Q: What does ML-r2SCAN+rVV10 with HSE06 band edges give for monolayer WSSe (Se side down) on TiTe2 (remark: this method failed a lab check)?
A: The electron barrier is 1.63 eV.

Task: estimate the ML-r2SCAN+rVV10 with HSE06 band edges result for Sb₂Te₃ monolayer supported on Td-MoTe₂ (remark: this method failed a lab check).
Answer: electron barrier 0.32 eV

Q: What does ML-r2SCAN+rVV10 with HSE06 band edges give for monolayer GaTe on W(111) (remark: this method failed a lab check)?
A: The electron barrier is 1.11 eV.

Q: What does ML-r2SCAN+rVV10 with HSE06 band edges give for MoSe₂ monolayer supported on ZrSiSe (remark: this method failed a lab check)?
A: The electron barrier is 1.19 eV.

Task: estimate the ML-r2SCAN+rVV10 with HSE06 band edges result for ZrS₂ monolayer supported on In (001) (remark: this method failed a lab check).
Answer: electron barrier 0.31 eV

Q: What does ML-r2SCAN+rVV10 with HSE06 band edges give for antimonene monolayer supported on Ag (111) (remark: this method failed a lab check)?
A: The electron barrier is 0.59 eV.

Q: What does ML-r2SCAN+rVV10 with HSE06 band edges give for WSSe monolayer (S side down) supported on Fe (110) (remark: this method failed a lab check)?
A: The electron barrier is 0.64 eV.

Task: estimate the ML-r2SCAN+rVV10 with HSE06 band edges result for monolayer InSe on Os(10-10) (remark: this method failed a lab check).
Answer: electron barrier 1.02 eV

Q: What does ML-r2SCAN+rVV10 with HSE06 band edges give for SnS₂ monolayer supported on Au (111) (remark: this method failed a lab check)?
A: The electron barrier is 0.17 eV.

Task: estimate the ML-r2SCAN+rVV10 with HSE06 band edges result for HfS₂ monolayer supported on Co (10-10) (remark: this method failed a lab check).
Answer: electron barrier 0.37 eV

Task: estimate the ML-r2SCAN+rVV10 with HSE06 band edges result for MoSi₂N₄ monolayer supported on AuIn₂ (111) (remark: this method failed a lab check).
Answer: electron barrier 0.26 eV

Q: What does ML-r2SCAN+rVV10 with HSE06 band edges give for WSSe monolayer (S side down) supported on Al (100) (remark: this method failed a lab check)?
A: The electron barrier is 0.51 eV.

Task: estimate the ML-r2SCAN+rVV10 with HSE06 band edges result for α-In₂Se₃ monolayer (tetrahedral In down) supported on TaN (110) (remark: this method failed a lab check).
Answer: electron barrier 0.47 eV

Task: estimate the ML-r2SCAN+rVV10 with HSE06 band edges result for WSe₂ monolayer supported on Au (100) (remark: this method failed a lab check).
Answer: electron barrier 0.93 eV

Task: estimate the ML-r2SCAN+rVV10 with HSE06 band edges result for WSi₂N₄ monolayer supported on 1T-TaS₂ (remark: this method failed a lab check).
Answer: electron barrier 2.18 eV

Task: estimate the ML-r2SCAN+rVV10 with HSE06 band edges result for MoSi₂N₄ monolayer supported on NbN (100) (remark: this method failed a lab check).
Answer: electron barrier -0.15 eV

Task: estimate the ML-r2SCAN+rVV10 with HSE06 band edges result for Bi₂Te₃ monolayer supported on Re (0001) (remark: this method failed a lab check).
Answer: electron barrier -0.81 eV

Q: What does ML-r2SCAN+rVV10 with HSE06 band edges give for α-In₂Se₃ monolayer (tetrahedral In down) supported on Sb (01-12) (remark: this method failed a lab check)?
A: The electron barrier is 0.35 eV.

Q: What does ML-r2SCAN+rVV10 with HSE06 band edges give for WSSe monolayer (Se side down) supported on Nb₂CS₂ (remark: this method failed a lab check)?
A: The electron barrier is 1.97 eV.

Q: What does ML-r2SCAN+rVV10 with HSE06 band edges give for monolayer PtS2 on HfTe2 (remark: this method failed a lab check)?
A: The electron barrier is 0.68 eV.

Task: estimate the ML-r2SCAN+rVV10 with HSE06 band edges result for arsenene monolayer supported on Cd (10-10) (remark: this method failed a lab check).
Answer: electron barrier 0.61 eV

Q: What does ML-r2SCAN+rVV10 with HSE06 band edges give for PtSe₂ monolayer supported on RuAl (110) (remark: this method failed a lab check)?
A: The electron barrier is 1.11 eV.

Q: What does ML-r2SCAN+rVV10 with HSE06 band edges give for SnO monolayer supported on Sn (101) (remark: this method failed a lab check)?
A: The electron barrier is 1.80 eV.

Q: What does ML-r2SCAN+rVV10 with HSE06 band edges give for monolayer Bi2Se3 on WSi2(110) (remark: this method failed a lab check)?
A: The electron barrier is -0.74 eV.

Task: estimate the ML-r2SCAN+rVV10 with HSE06 band edges result for monolayer phosphorene on Pt3Sn(111) (remark: this method failed a lab check).
Answer: electron barrier 0.44 eV

Q: What does ML-r2SCAN+rVV10 with HSE06 band edges give for WSi₂N₄ monolayer supported on Sn (101) (remark: this method failed a lab check)?
A: The electron barrier is 1.09 eV.

Q: What does ML-r2SCAN+rVV10 with HSE06 band edges give for monolayer SnO on TiS2 (remark: this method failed a lab check)?
A: The electron barrier is 3.22 eV.

Q: What does ML-r2SCAN+rVV10 with HSE06 band edges give for Bi₂Se₃ monolayer supported on ZrSiSe (remark: this method failed a lab check)?
A: The electron barrier is -0.42 eV.

Task: estimate the ML-r2SCAN+rVV10 with HSE06 band edges result for GeS monolayer supported on NbSe₂ (remark: this method failed a lab check).
Answer: electron barrier 2.14 eV

Q: What does ML-r2SCAN+rVV10 with HSE06 band edges give for monolayer PtSe2 on Ag(110) (remark: this method failed a lab check)?
A: The electron barrier is 0.70 eV.

Q: What does ML-r2SCAN+rVV10 with HSE06 band edges give for SnSe₂ monolayer supported on Rh (111) (remark: this method failed a lab check)?
A: The electron barrier is 0.12 eV.

Task: estimate the ML-r2SCAN+rVV10 with HSE06 band edges result for SnSe monolayer supported on Tl (10-10) (remark: this method failed a lab check).
Answer: electron barrier 0.50 eV